Rough figures, taken from calculations and perturbed at random

Q: What does approximate r2SCAN give for the +1 state of interstitially diffusing Ga in Cu2O (cuprite)?
A: The migration enthalpy (in all three dimensions) is 0.27 eV.

Q: What does approximate HSE06 give for mobile interstitial Sn [+4] in rhombohedral LaAlO3 (remark: In r2SCAN a form with the displaced host atom further from the guest, or the host further rearranged, lies up to 0.5 eV below the lowest compact form)?
A: The migration energy (in all three dimensions) is 3.49 eV.

Task: estimate the approximate HSE06 result for Ga replacing a Hf atom paired with an extra, interstitial H atom in HfZrO4 (space group Pc) (an ordered alloy).
Answer: binding energy (positive if they attract) (Ga_Hf(-1) + H_i(-1) → Ga_Hf–H_i(-2)) -0.12 eV

Task: estimate the approximate HSE06 result for the C-on-O substitution and a single N atom replacing O side by side in monoclinic ZrO2 (remark: the host may rearrange around C_O(+4); a level of C_O–N_O may be missing).
Answer: binding energy of the +3 complex 3.09 eV